# Surrogate-model predictions for real and hypothetical materials (not first-principles results)

We ran ML-r²SCAN+rVV10 with HSE06 band edges on tetragonal Li2CN2(101) on a tetragonal CuInSe2(110) substrate and found that its valence offset (film less substrate) is -1.41 eV.
When rock-salt MgO(100) on a tetragonal SnO2(100) substrate is calculated with ML-r²SCAN+rVV10 with HSE06 band edges, the valence offset (film less substrate) is 0.63 eV.
When cubic CdS(100) on a tetragonal RbN3(001) substrate is calculated with ML-r²SCAN+rVV10 with HSE06 band edges, the valence offset (film less substrate) is 0.31 eV.
We ran ML-r²SCAN+rVV10 with HSE06 band edges on tetragonal Li2CN2(100) on a cubic AgSbF6(110) substrate and found that its valence offset (film less substrate) is 2.00 eV.